# A fitted model's guesses for real and hypothetical materials (not calculations)

At the ML-r2SCAN with HSE06 band edges level, the La$_{Mn}$ defect in MnRuP$_2$O$_7$ [Imma, orthorhombic] (at the defect's most favorable μ limit) (remark: further charges may be stable) shows a formation energy with Fermi level in mid gap of 1.85 eV.
At the ML-r2SCAN level, lanthanum tin antimonide (La$_6$SnSb$_5$) [C2/m, monoclinic] shows a shear modulus of 25.7 GPa.